Predictions of a model fitted to DFT for known or invented materials:

## WHgSrBaO<sub>6</sub> in F-43m
ML-DFT-r2SCAN results
ionic permittivity: 51

## RbTl2ScCl6 in R-3
ML-r2SCAN+rVV10 shifted to the HSE06 gap results
Abbe number: 28

## AsSn<sub>3</sub> in Cmmm
ML-r2SCAN+rVV10 results
plasmonic quality −ε1/ε2 at 633 nm: 1.0

## Ga<sub>6</sub>Sr<sub>5</sub>Rb<sub>2</sub>Se<sub>4</sub>S<sub>11</sub> in Pbcm
ML-DFT-HSE06 results
refractive index: 2.2